Learned estimates of DFT results for known or invented materials

| Crystal | Space group | System | Functional | Remark | Result |
|---|---|---|---|---|---|
| MgF2(100) (P42/mnm)/Cu2ZnSnS4(100) (I-4) | - | - | ML-r2SCAN+rVV10 with HSE06 band edges | - | VBO (MgF2 − Cu2ZnSnS4) -5.39 eV |
| Pt3Os in contact with HfO2 | - | - | ML-r²SCAN | a learned potential made the glass; this method failed a lab check | effective work function 4.92 eV |
| tellurium disulfide | P21 | N_Te | an ML model of the study of a defect (r2SCAN+rVV10, against HSE06's band edges) | further charges may be stable | defect formation energy E_f (EF at midgap, most favorable chemical potentials) 3.04 eV |
| a-Si-Hf-B-O-N (cation ratio Si:Hf:B = 84:9:7, N/(N+O) = 0.12) | - | - | ML-r²SCAN | a learned potential made the glass | static dielectric constant 4.94 |